Surrogate-model predictions

crystal & method & remark & result \\
\hline
hexagonal Re(0001) on top of bcc K(110) & surrogate r²SCAN+rVV10 & - & work of separation (WoS) 1.2 J/m^2 \\
rock-salt ThP(100) on top of hexagonal HfB$_2$(10$\bar{1}$1) & surrogate r²SCAN+rVV10 & - & work of separation (WoS) 2.1 J/m^2 \\
I4/mmm TiGa3(112) on Pnma LaFeO3(100) & surrogate r²SCAN+rVV10 & this method failed a lab check: work of separation & work of separation (WoS) 1.5 J/m^2 \\
C2/m TaSb2(20-1) on P-6m2 NbN(10-11) & surrogate r²SCAN+rVV10 & - & work of separation (WoS) 2.6 J/m^2 \\
orthorhombic MgSiN$_2$(010) on top of ferroelectric orthorhombic ZrO$_2$(100) & surrogate r²SCAN+rVV10 & - & work of separation (WoS) 3 J/m^2 \\
tetragonal BaSrTi$_2$O$_6$(100) [perovskite (110)] on top of cubic ZnSe(110) & surrogate r²SCAN+rVV10 & - & work of separation (WoS) 0.7 J/m^2 \\
hexagonal WC(10$\bar{1}$0) on top of cubic InP(110) & surrogate r²SCAN+rVV10 & this method failed a lab check: work of separation & work of separation (WoS) 1.6 J/m^2 \\
Cd(0001) on top of ZrO$_2$(001) (baddeleyite type) & surrogate r²SCAN+rVV10 & this method failed a lab check: a work of adhesion's change between two substrates & interfacial cleavage energy 0.5 J/m^2 \\
P6/mmm SrAg5(0001) on R-3m MgB9N(0001) & surrogate r²SCAN+rVV10 & this method failed a lab check: work of separation & work of separation (WoS) 1.9 J/m^2 \\
P6/mmm HfB2(10-11) on P63/mmc Ti2GaC(0001) & surrogate r²SCAN+rVV10 & - & work of separation (WoS) 4.3 J/m^2 \\
hexagonal Zn(0001) on top of hcp Os(0001) & surrogate r²SCAN+rVV10 & - & work of separation (WoS) 3.2 J/m^2 \\
hexagonal PdTe(0001) on top of monoclinic HfSe$_3$(001) & surrogate r²SCAN+rVV10 & this method failed a lab check: work of separation & work of separation (WoS) 0.7 J/m^2 \\
rhombohedral RbErO$_2$(10$\bar{1}$4) on top of rhombohedral CdCN$_2$(01$\bar{1}$2) & surrogate r²SCAN+rVV10 & - & work of separation (WoS) 0.8 J/m^2 \\
cubic BAs(100) on top of tetragonal Zr$_3$GeO$_8$(001) & surrogate r²SCAN+rVV10 & - & work of separation (WoS) 2 J/m^2 \\
Fm-3m NaBr(100) on P63/mmc LaSeF(10-10) & surrogate r²SCAN+rVV10 & - & work of separation (WoS) 0.5 J/m^2 \\
Cmcm LaRh(010) on P-6m2 MoP(10-11) & surrogate r²SCAN+rVV10 & - & work of separation (WoS) 2.6 J/m^2 \\